compound  space group  functional  interband ε2 (1 eV)
Sr2Ag6In  I4/mmm  ML-r²SCAN  38.8
Zr3GeAs2  I-4  ML-r²SCAN  19.2
GaAs3  R3m  ML-r²SCAN  5.56
Ru5Si3  Pbam  ML-r²SCAN  39.3
LaPm7Zn3P14Rh14  Amm2  ML-r²SCAN  26.2
LaScIrCo  F-43m  ML-r²SCAN  31.4
Ca2Mg3Sc4Si6Ge3  P-3m1  ML-r²SCAN  19.1
Y2PdRu6  Cmmm  ML-r²SCAN  59
Y4PdAg  F-43m  ML-r²SCAN  32.4
Ba3Cu2Zn2As4  P-3m1  ML-r²SCAN  0.477
La4Ga4Hg3B  P-3m1  ML-r²SCAN  33.5
ScPtTi5  P4/mmm  ML-r²SCAN  39.1